Surrogate-model predictions

Calculations on interstitial manganese next to an aluminum substitutional on zinc in ZnO with surrogate HSE (remark: shallow levels aren't counted) yield a transition level ε(+4/+3) measured from the VBM of 0.18 eV.
Calculations on an aluminum-site vacancy next to a chlorine substitutional on nitrogen in AlN with ML-HSE (remark: shallow levels aren't counted) yield a transition level ε(+1/0) measured from the VBM of 1.59 eV.
Calculations on interstitial sodium next to a carbon substitutional on oxygen in monoclinic HfO2 in P21/c with ML-HSE (remark: shallow levels aren't counted) yield a transition level ε(+5/+2) measured from the VBM of 2.62 eV.
With ML-predicted HSE, we obtain for a titanium substitutional on molybdenum next to a sodium substitutional on molybdenum in 2H-MoS2 in P63/mmc (remark: shallow levels aren't counted) a transition level ε(-2/-3) measured from the VBM of 1.13 eV.
With estimated HSE, we obtain for Sr on Al's site next to Ti on Al's site in α-Al2O3 in R-3c (remark: shallow levels aren't counted) a transition level ε(+1/0) measured from the VBM of 0.78 eV.
Calculations on interstitial nickel next to a carbon substitutional on nitrogen in GaN with surrogate HSE (remark: shallow levels aren't counted) yield a transition level ε(+1/0) measured from the VBM of 1.61 eV.
With ML-predicted HSE, we obtain for a bromine substitutional on oxygen next to a silver substitutional on beryllium in wurtzite BeO in P63mc (remark: shallow levels aren't counted) a transition level ε(0/-2) measured from the VBM of 8.17 eV.
Calculations on Na on Y's site next to Sc on Y's site in cubic Y2O3 in Ia-3 with ML-estimated HSE (remark: shallow levels aren't counted) yield a transition level ε(+1/0) measured from the VBM of 0.69 eV.
Calculations on a lanthanum substitutional on cerium next to a fluorine substitutional on oxygen in ceria (CeO2) with ML-estimated HSE (remark: shallow levels aren't counted) yield a transition level ε(+1/0) measured from the VBM of 0.51 eV.
Calculations on interstitial nickel next to a chlorine substitutional on oxygen in β-Ga2O3 in C2/m with ML-HSE (remark: shallow levels aren't counted) yield a transition level ε(+2/+1) measured from the VBM of 2.81 eV.
Calculations on interstitial manganese next to a gallium substitutional on zirconium in monoclinic ZrO2 in P21/c with estimated HSE (remark: shallow levels aren't counted) yield a transition level ε(-1/-2) measured from the VBM of 4.73 eV.
Calculations on interstitial hydrogen next to a tellurium substitutional on oxygen in MgO with estimated HSE (remark: shallow levels aren't counted) yield a transition level ε(+3/+2) measured from the VBM of 0.91 eV.
With surrogate HSE, we obtain for a fluorine-site vacancy next to an oxygen substitutional on fluorine in cubic CaF2 (remark: shallow levels aren't counted) a transition level ε(+3/+2) measured from the VBM of 0.42 eV.
With ML-estimated HSE, we obtain for an antimony substitutional on tin next to a gallium substitutional on tin in α-SnO in P4/nmm (remark: shallow levels aren't counted) a transition level ε(+1/0) measured from the VBM of 0.03 eV.
Calculations on interstitial carbon next to an arsenic substitutional on oxygen in hexagonal La2O3 in P-3m1 with ML-HSE (remark: shallow levels aren't counted) yield a transition level ε(+8/+7) measured from the VBM of 0.75 eV.
Calculations on Ga on Sc's site next to interstitial Co in cubic Sc2O3 in Ia-3 with estimated HSE (remark: shallow levels aren't counted) yield a transition level ε(0/-1) measured from the VBM of 4.86 eV.